Predictions of a model fitted to DFT for known or invented materials (not first-principles results)

ML-HSE06 + spin-orbit coupling run on AlAsP (P fraction 0.125)/Zn interface, strained to Si (110) (remark: this method failed a lab check) finished: hole barrier from the first layer into the second = -0.3 eV
ML-HSE06 + spin-orbit coupling run on InGaP (In fraction 0.1875)/In0.375Ga0.625As0.4375P0.5625 interface, strained to GaAs (001) (remark: this method failed a lab check) finished: hole barrier from the first layer into the second = -0.2 eV
ML-HSE06 + spin-orbit coupling run on Ge/AlGaSb (Al fraction 0.3125) interface, strained to InP (110) (remark: this method failed a lab check) finished: hole barrier from the first layer into the second = -0.1 eV
ML-HSE06 + spin-orbit coupling run on In0.1875Ga0.8125As0.25P0.75/AlGaAs (Al fraction 0.3125) interface, strained to GaAs (110) (remark: this method failed a lab check) finished: hole barrier from the first layer into the second = -0.1 eV
ML-HSE06 + spin-orbit coupling run on InAlAs (In fraction 0.6875)/In0.625Al0.375As0.875Sb0.125 interface, strained to GaAs0.0625Sb0.9375 (001) (remark: this method failed a lab check) finished: hole barrier from the first layer into the second = -0.1 eV
ML-HSE06 + spin-orbit coupling run on Ge/ZnSTe (Te fraction 0.5625) interface, strained to GaAs (001) (remark: this method failed a lab check) finished: hole barrier from the first layer into the second = 0.9 eV
ML-HSE06 + spin-orbit coupling run on In0.125Ga0.875As/In0.25Al0.75As on AlAs0.8125Sb0.1875(001) (remark: this method failed a lab check) finished: hole barrier from the first layer into the second = 0.4 eV
ML-HSE06 + spin-orbit coupling run on Mg0.3125Cd0.125Zn0.5625O/AlGaN (Al fraction 0.375) interface, strained to AlN (0001) (remark: this method failed a lab check) finished: hole barrier from the first layer into the second = 0.2 eV
ML-HSE06 + spin-orbit coupling run on InGaAs (In fraction 0.75)/GaSb interface, strained to InP (001) (remark: this method failed a lab check) finished: hole barrier from the first layer into the second = -0.8 eV
ML-HSE06 + spin-orbit coupling run on In0.8125Ga0.1875As/In0.1875Ga0.8125As on In0.875Al0.125As(001) (remark: this method failed a lab check) finished: hole barrier from the first layer into the second = -0.2 eV
ML-HSE06 + spin-orbit coupling run on In0.3125Al0.5Ga0.1875As0.1875P0.8125/Al0.875Ga0.125As0.75P0.25 on GaAs(001) (remark: this method failed a lab check) finished: hole barrier from the first layer into the second = -0.1 eV
ML-HSE06 + spin-orbit coupling run on AlSb/In0.125Al0.875As0.1875Sb0.8125 interface, strained to GaSb (110) (remark: this method failed a lab check) finished: hole barrier from the first layer into the second = 0.1 eV
ML-HSE06 + spin-orbit coupling run on GaAs0.4375P0.5625/Si0.71875Ge0.28125 on GaP(001) (remark: this method failed a lab check) finished: hole barrier from the first layer into the second = -0.2 eV
ML-HSE06 + spin-orbit coupling run on SiGe (Ge fraction 0.71875)/Ge interface, strained to Si0.5Ge0.5 (001) (remark: this method failed a lab check) finished: hole barrier from the first layer into the second = -0.3 eV
ML-HSE06 + spin-orbit coupling run on InAlN (In fraction 0.125)/GaAs interface, strained to AlN (0001) (remark: this method failed a lab check) finished: hole barrier from the first layer into the second = -1.4 eV
ML-HSE06 + spin-orbit coupling run on Si0.5625Ge0.4375/Si0.625Ge0.375 on Si0.15625Ge0.84375(001) (remark: this method failed a lab check) finished: hole barrier from the first layer into the second = 0.0 eV
ML-HSE06 + spin-orbit coupling run on MgTe/HgCdTe (Hg fraction 0.25) interface, strained to Zn0.4375Cd0.5625Te (110) (remark: this method failed a lab check) finished: hole barrier from the first layer into the second = -0.9 eV
ML-HSE06 + spin-orbit coupling run on Si0.9375Ge0.0625/In0.5625Ga0.4375P on InP(001) (remark: this method failed a lab check) finished: hole barrier from the first layer into the second = 0.3 eV
ML-HSE06 + spin-orbit coupling run on Zn0.125Cd0.6875Mg0.1875S/In0.1875Al0.0625Ga0.75Sb interface, strained to In0.625Al0.375As (001) (remark: this method failed a lab check) finished: hole barrier from the first layer into the second = -2.2 eV
ML-HSE06 + spin-orbit coupling run on GaAsSb (Sb fraction 0.5)/AlAsSb (Sb fraction 0.875) interface, strained to In0.125Al0.875Sb (001) (remark: this method failed a lab check) finished: hole barrier from the first layer into the second = 0.4 eV
ML-HSE06 + spin-orbit coupling run on Ge/Hg0.5Zn0.3125Cd0.0625Mg0.125S interface, strained to Zn0.625Cd0.375Se (001) (remark: this method failed a lab check) finished: hole barrier from the first layer into the second = 1.5 eV
ML-HSE06 + spin-orbit coupling run on Hg0.0625Zn0.75Cd0.1875Se/In0.625Ga0.375As0.5P0.5 interface, strained to InP (001) (remark: this method failed a lab check) finished: hole barrier from the first layer into the second = -0.5 eV
ML-HSE06 + spin-orbit coupling run on In0.1875Ga0.8125Sb/InSb on InAs(001) (remark: this method failed a lab check) finished: hole barrier from the first layer into the second = -0.2 eV
ML-HSE06 + spin-orbit coupling run on In0.25Ga0.75As0.6875Sb0.3125/AlSb interface, strained to InP (001) (remark: this method failed a lab check) finished: hole barrier from the first layer into the second = -0.1 eV